Approximate values from a learned model for known or invented materials

crystal; functional; remark; n-type Schottky barrier height [eV]
AlN (000-1)–Ti3Pd5 interface; ML-r2SCAN with HSE06 band edges; this method failed a lab check; 2.5
O-terminated diamond (100)–CaSi interface; ML-r2SCAN with HSE06 band edges; this method failed a lab check; 3.3
AlN (000-1)–Ta3B4 interface; ML-r2SCAN with HSE06 band edges; this method failed a lab check; 2.2
W5Si3 on β-Ga2O3(001); ML-r2SCAN with HSE06 band edges; this method failed a lab check; 0.4
GaN (000-1)–Zr3Si2 interface; ML-r2SCAN with HSE06 band edges; this method failed a lab check; 0.8
In2AsP (110)–PtBi2 interface; ML-r2SCAN with HSE06 band edges; this method failed a lab check; 0.1
BeTe (110)–Lu5Si3 interface; ML-r2SCAN with HSE06 band edges; this method failed a lab check; 1.3
β-Ga2O3 (001)–Y2Au interface; ML-r2SCAN with HSE06 band edges; this method failed a lab check; -0.1